ML-r²SCAN+rVV10 predicts that triclinic La3CI5 (space group P-1) (at 300 K) has a lattice thermal conductivity κ_pure of isotopically pure material of 0.67 W/m-K. ML-r²SCAN+rVV10 predicts that Pd(111) on Y2Si2O7(110) (remark: this method failed a lab check) has an ideal work of separation of 1.10 J/m2. ML-r²SCAN+U gives a (20-1)-oriented surface of monoclinic HgV2O6 (space group C2/m) a surface energy per unit area of 0.47 J/m2. ML-DFT (r2SCAN) gives triclinic CaYFe3Co5Si5 (space group P-1) a Drude plasma frequency of 1.99 eV. ML-r²SCAN+U gives a (0001)-oriented surface of rhombohedral RaFe2Sb2(PO4)6 (space group R-3) (from the bulk band edges) an IP of 8.06 eV. ML-r²SCAN+rVV10 gives MgCl2 (space group R-3m) a G-modulus of 13.3 GPa. ML-DFT (r2SCAN) predicts that Pd3Mg on amorphous ZrO2 (remark: a learned potential made the glass) has a work of separation with slabs frozen at the interface geometry of 1.77 J/m2. ML-optB86b-vdW predicts that monoclinic Co2Ni3Rh2 (space group C2/m) has a predicted band gap E_g of 0.00 eV.